Machine-learning estimates, not calculations

| Crystal | System | Method | Remark | Result |
|---|---|---|---|---|
| anatase (TiO2) | substitutional C on the Ti site adjacent to an interstitial Ni atom | ML-HSE06 | shallow levels aren't counted | transition level below conduction band (0/-1) 0.03 eV |
| orthorhombic Si2N2O | complex of a single Al atom replacing Si and Ti at a site normally held by Si at nearest-neighbour separation | ML-predicted HSE06 | shallow levels aren't counted | +1/0 thermodynamic level below the CBM 6.51 eV |